Surrogate-model predictions

surrogate r2SCAN+rVV10 predicts that I-42d CuAlSe2(110) on I-42d ZnSiAs2(110) has a separation work of 1.38 J m-2. surrogate r2SCAN+rVV10 predicts that LuPd (110) on top of W5Si3 (100) has a separation work of 2.44 J m-2. surrogate r2SCAN+rVV10 predicts that ScGe (010) on top of TaSi2 (10-10) has a separation work of 2.52 J m-2. surrogate r2SCAN+rVV10 gives P4/mbm V3B2(100) on Ibam SiSe2(110) (remark: this method failed a lab check: work of separation) a separation work of 2.1 J m-2. surrogate r2SCAN+rVV10 gives Tl (0001) on top of Ni3Si (111) a separation work of 1.95 J m-2. surrogate r2SCAN+rVV10 gives P21/c Co2Al9(101) on Pnma SnSe(100) (remark: this method failed a lab check: work of separation) a separation work of 1.25 J m-2. surrogate r2SCAN+rVV10 predicts that FeCo (110) on top of FeSe2 (101) (remark: this method failed a lab check: work of separation) has a separation work of 1.99 J m-2. surrogate r2SCAN+rVV10 gives RuGa2 (010) on top of cubic GeTe (110) a separation work of 1.7 J m-2.